# Properties predicted by machine learning for materials that may not exist

ML-DFT (r2SCAN) run on Ca2Au6Ti3 (space group P-62m) finished: elastic stiffness constant C11 = 146 GPa
ML-DFT (r2SCAN) run on HfSc2Co4Cu4Ni2 (space group Cmmm, no. 65) finished: elastic stiffness constant C11 = 242 GPa
ML-r²SCAN+U run on MnNO3 (space group P-1, no. 2) finished: elastic stiffness constant C11 = 112 GPa
ML-DFT (r2SCAN) run on DyPt2Mg (space group P6_3/mmc, no. 194) finished: elastic stiffness constant C11 = 185 GPa